Machine-learning estimates, not calculations

hexagonal NbSe2(0001) deposited on tetragonal ZrS(001); ML-estimated r²SCAN+rVV10; interface separation energy 0.7 J/m²
Td-WTe2(001) deposited on orthorhombic LaOS(110); ML-estimated r²SCAN+rVV10 (remark: this method failed a lab check: work of separation); interface separation energy 0.47 J/m²
Cmcm CaTi2O4(010) on P63/m Ba4Ta2O9(0001); ML-estimated r²SCAN+rVV10 (remark: this method failed a lab check: work of separation); interface separation energy 0.84 J/m²
cubic LuMg(110) deposited on oP10-CrB4(101); ML-estimated r²SCAN+rVV10; interface separation energy 3.23 J/m²